Estimated by a model fitted to DFT

{"compound": "baddeleyite (zirconia)", "system": "C–Cl complex (C_Zr–Cl_O)", "method": "ML-estimated HSE", "remark": "shallow levels aren't counted", "transition level (5+/3+) above Ev [eV]": 0.51}
{"compound": "HZO", "space_group": "Pc", "system": "Ga–Fe complex (Ga_Hf–Feᵢ), an ordered alloy", "method": "ML-estimated HSE", "remark": "shallow levels aren't counted", "transition level (3-/4-) above Ev [eV]": 5.55}
{"compound": "wurtzite ZnO", "space_group": "P63mc", "system": "Ba on Zn's site next to interstitial N", "method": "ML-estimated HSE", "remark": "shallow levels aren't counted", "donor level (+/0) above Ev [eV]": 1.12}
{"compound": "germanium-I", "system": "P–Cu complex (P_Ge–Cuᵢ)", "method": "estimated HSE", "remark": "shallow levels aren't counted", "transition level (2+/0) above Ev [eV]": 0.53}
{"compound": "zinc-blende GaP", "space_group": "F-43m", "system": "As on Ga's site next to N on P's site", "method": "ML-estimated HSE", "remark": "shallow levels aren't counted", "double donor level (2+/+) above Ev [eV]": 0.38}
{"compound": "monoclinic gallium oxide", "system": "Mg–K complex (Mg_Ga–Kᵢ)", "method": "surrogate HSE", "remark": "shallow levels aren't counted", "donor level (+/0) above Ev [eV]": 0.46}
{"compound": "wurtzite GaN", "space_group": "P63mc", "system": "Br on N's site next to Sr on Ga's site", "method": "ML-estimated HSE", "remark": "shallow levels aren't counted", "double donor level (2+/+) above Ev [eV]": 0.04}
{"compound": "hafnium oxide", "space_group": "Pca2₁", "system": "Ag–vacancy complex (Ag_Hf–Vac_O)", "method": "ML-HSE", "remark": "shallow levels aren't counted", "acceptor ionization energy (0/-) [eV]": 1.39}
{"compound": "4H-silicon carbide", "system": "Si–vacancy complex (Si_C–Vac_C)", "method": "surrogate HSE", "remark": "shallow levels aren't counted", "donor level (+/0) above Ev [eV]": 1.52}
{"compound": "hafnon (hafnium silicate)", "system": "Ga–Mg complex (Ga_Si–Mg_Si)", "method": "ML-estimated HSE", "remark": "shallow levels aren't counted", "donor level (+/0) above Ev [eV]": 0.55}
{"compound": "hexagonal lanthanum oxide", "system": "Na–Zr complex (Na_La–Zr_La)", "method": "ML-predicted HSE", "remark": "shallow levels aren't counted", "triple acceptor level (2-/3-) above Ev [eV]": 4.99}
{"compound": "zinc-blende ZnSe", "space_group": "F4̄3m", "system": "Ta–O complex (Ta_Zn–Oᵢ)", "method": "ML-HSE", "remark": "shallow levels aren't counted", "donor level (+/0) above Ev [eV]": 2.22}
{"compound": "zinc-blende GeSi", "system": "Sn–Ni complex (Sn_Ge–Niᵢ), an ordered alloy", "method": "ML-estimated HSE", "remark": "shallow levels aren't counted", "donor level (+/0) above Ev [eV]": 0.1}
{"compound": "molybdenite (molybdenum disulfide)", "space_group": "P6₃/mmc", "system": "Ge–Cu complex (Ge_Mo–Cuᵢ)", "method": "ML-predicted HSE", "remark": "shallow levels aren't counted", "acceptor ionization energy (0/-) [eV]": 0.26}
{"compound": "wurtzite aluminum nitride", "system": "Ag–Be complex (Ag_Al–Be_Al)", "method": "surrogate HSE", "remark": "shallow levels aren't counted", "donor level (+/0) above Ev [eV]": 0.34}
{"compound": "beta-silicon nitride", "system": "C–Sr complex (C_Si–Sr_Si)", "method": "ML-HSE", "remark": "shallow levels aren't counted", "donor level (+/0) above Ev [eV]": 0.74}
{"compound": "bromellite (beryllium oxide)", "system": "Ti–F complex (Ti_Be–Fᵢ)", "method": "estimated HSE", "remark": "shallow levels aren't counted", "double donor level (2+/+) above Ev [eV]": 0.26}
{"compound": "zinc-blende ZnTe", "system": "Mg–Fe complex (Mg_Zn–Feᵢ)", "method": "ML-estimated HSE", "remark": "shallow levels aren't counted", "double donor level (2+/+) above Ev [eV]": 0.21}
{"compound": "anatase TiO2", "space_group": "I41/amd", "system": "As on Ti's site next to Br on O's site", "method": "estimated HSE", "remark": "shallow levels aren't counted", "transition level (4+/2+) above Ev [eV]": 0.91}
{"compound": "α-quartz silica", "system": "Sb–vacancy complex (Sb_Si–Vac_Si)", "method": "surrogate HSE", "remark": "shallow levels aren't counted", "transition level (-/3-) above Ev [eV]": 5.21}
{"compound": "tetragonal rutile tin dioxide", "system": "C–Mn complex (C_O–Mnᵢ)", "method": "ML-HSE", "remark": "shallow levels aren't counted", "acceptor ionization energy (0/-) [eV]": 2.84}
{"compound": "zinc-blende gallium arsenide", "system": "F–Zr complex (F_As–Zr_Ga)", "method": "surrogate HSE", "remark": "shallow levels aren't counted", "transition level (+/-) above Ev [eV]": 0.92}
{"compound": "tetragonal strontium titanate", "system": "Nb–Zn complex (Nb_Sr–Zn_Ti)", "method": "estimated HSE", "remark": "shallow levels aren't counted", "transition level (3+/+) above Ev [eV]": 0.65}
{"compound": "diamond cubic Si", "space_group": "Fd-3m", "system": "Sr on Si's site next to interstitial Si", "method": "ML-HSE", "remark": "shallow levels aren't counted", "double donor level (2+/+) above Ev [eV]": 0.49}